A fitted model's guesses for materials that may not exist

We ran ML-r2SCAN on Ba$_4$Mn$_2$TiSbN$_{11}$ in I4$_1$md and found that its energy of formation is -0.70 eV/atom.
We ran ML-r2SCAN on NiZn$_3$Cu$_2$ in P4/mmm and found that its energy of formation is -0.14 eV/atom.
We ran ML-r²SCAN+rVV10 on Na$_6$Si$_6$Se$_{10}$S$_5$ in P2$_1$ and found that its energy of formation is -0.91 eV/atom.
We ran ML-r2SCAN on Cs$_4$HfO$_4$ in P$\bar{1}$ and found that its energy of formation is -2.22 eV/atom.
When YAgZn$_2$ in Pmn2$_1$ is calculated with ML-r2SCAN, the energy of formation is -0.32 eV/atom.
We ran ML-r²SCAN0 on KDyO2 in Pnma and found that its energy of formation is -3.05 eV/atom.
We ran ML-r²SCAN+rVV10 on Ba$_3$Sr$_3$TiGeO$_{10}$ in P4/mbm and found that its energy of formation is -3.05 eV/atom.
When V$_2$MoO$_7$ in P2$_1$/c is calculated with ML-r²SCAN+rVV10, the energy of formation is -2.40 eV/atom.
We ran ML-r2SCAN on La$_3$Yb$_4$Y$_2$Zn$_3$F$_6$ in Cmmm and found that its energy of formation is -2.16 eV/atom.
We ran ML-r2SCAN on ThCo in Cmcm and found that its energy of formation is -0.16 eV/atom.
We ran ML-r²SCAN+rVV10 on Rb4Br6F in C2 and found that its energy of formation is -1.58 eV/atom.
When La$_4$HfPt$_5$ in P4/mmm is calculated with ML-r2SCAN, the energy of formation is -1.12 eV/atom.